{"compound": "ZnInTe", "space_group": "Pnma", "method": "ML-r²SCAN+rVV10", "cohesive energy (E_coh) [eV per atom]": 2.5}
{"compound": "Fe3ZrN4", "space_group": "Cmme", "method": "ML-r2SCAN meta-GGA", "cohesive energy (E_coh) [eV per atom]": 5.4}
{"compound": "Sr5Al13Ga2Co", "space_group": "Pmmn", "method": "ML-r2SCAN meta-GGA", "cohesive energy (E_coh) [eV per atom]": 3.4}
{"compound": "Hf3Pt2CuInTl2", "space_group": "Imm2", "method": "ML-r2SCAN meta-GGA", "cohesive energy (E_coh) [eV per atom]": 5.1}